A machine-learned model estimated all of the following values to approximate the stated functional; they are not calculations or measurements. Some random noise has been added.

[estimated DFT-HSE06] The Eb (neutral defects, energy released on pairing) for the (Crᵢ–Sb_C) defect complex in 4H-SiC is 0.5 eV.
Modelling substitutional Bi at the buried interface of hafnium dihydride-covered silicon(001) (remark: an idealized interface) with estimated DFT-r2SCAN, one finds that the best-site segregation energy (interface minus semiconductor interior) is -0.5 eV.
Estimated E_bind (neutral pair from neutral constituents, positive = bound) for the (Br_Si–F_Si) defect complex in diamond cubic silicon (Fd-3m) (estimated DFT-HSE06): 3.35 eV.
With the estimated DFT-HSE06 functional, the pair binding strength (energy by which the neutral pair lies below its separate neutral constituents) for the first-neighbour pair formed by an added Li atom on top of the layer and one Cu atom adsorbed on the sheet in tungsten diselenide monolayer works out to about 1.2 eV.
